Compound, Symmetry, Theory, Result
triclinic C12H13N3S, P1, ML-r²SCAN, ion-clamped dielectric constant (r²SCAN) 3.0
hexagonal YSeF, P-6m2, ML-r²SCAN, high-frequency dielectric constant 5.7
tetragonal AcScO2S, P4mm, ML-HSE06, high-frequency dielectric constant 4.4
trigonal TmCuZnAs2, P3m1, ML-r²SCAN, high-frequency dielectric constant 17
Ga7AlSe20, Cm, ML-r2SCAN and PBEsol+U, high-frequency dielectric constant 9
monoclinic Li2BeSiO4, Pc, ML-r²SCAN, high-frequency dielectric constant 2.7
Li4ZnInAs3, Cm, ML-r²SCAN, ion-clamped dielectric constant (r²SCAN) 10
monoclinic BeCN3H6Br3, C2/c, ML-HSE06, high-frequency dielectric constant 2.8
ScNb3O6, P2/m, ML-r²SCAN, high-frequency dielectric constant 10
rhombohedral Ba4Ta2WO12, R3m, ML-r²SCAN, high-frequency dielectric constant 4.5
monoclinic Ba2AsPO7, Cm, ML-HSE06, high-frequency dielectric constant 2.7
tetragonal Cu2ZnTiSe4, I-42m, ML-r²SCAN, ion-clamped dielectric constant (r²SCAN) 11
HgBe3Te4, P1, ML-r²SCAN, ion-clamped dielectric constant (r²SCAN) 8
monoclinic Si17C18, Cm, ML-r²SCAN, ion-clamped dielectric constant (r²SCAN) 6.6
monoclinic MoTh7O16, C2/m, ML-r²SCAN, high-frequency dielectric constant 4.8
Cu3H4C4N7O4, P42/mnm, ML-r²SCAN, high-frequency dielectric constant 3.4
triclinic LaY2ScO6, P-1, ML-r²SCAN, ion-clamped dielectric constant (r²SCAN) 4.1
Si6Sn7Ge7O40, Cmmm, ML-HSE06, high-frequency dielectric constant 3.6
La2Al2GeTe8, Cmc21, ML-r²SCAN, high-frequency dielectric constant 10
hexagonal Si3N2, P63/mmc, ML-HSE06, high-frequency dielectric constant 6.3
orthorhombic Cs5Na4Li6Ac5Bi10, Immm, ML-r²SCAN, ion-clamped dielectric constant (r²SCAN) 9
Tl2OF3, Cm, ML-r2SCAN+rVV10 and HSE06, high-frequency dielectric constant 3.6
CsRbNpO4, I4mm, ML-r²SCAN, ion-clamped dielectric constant (r²SCAN) 3.9
monoclinic Fr2Cd2GaBO6, C2/m, ML-r²SCAN, ion-clamped dielectric constant (r²SCAN) 3.4